{"formula": "WInSb", "sg": "I4mm", "case": "(001) surface", "xc": "ML-RPBE", "energy of hydrogen adsorption with the revised Perdew–Burke–Ernzerhof (RPBE) functional [eV]": -0.20}
{"formula": "PdNiSi(001)", "sg": "Pnma", "xc": "ML-RPBE", "energy of hydrogen adsorption with the revised Perdew–Burke–Ernzerhof (RPBE) functional [eV]": -0.09}
{"formula": "crystalline W3Ta on amorphous Al2O3 with 2 O/nm² between them", "xc": "ML-r2SCAN", "remark": "a learned potential made the glass", "unrelaxed work of separation [J/m^2]": 2.31}
{"formula": "CuGa3TlZr4Na3Se12", "sg": "P1", "case": "neutral Cu vacancy, Cu-rich", "xc": "ML-r2SCAN", "ΔEf [eV]": 0.31}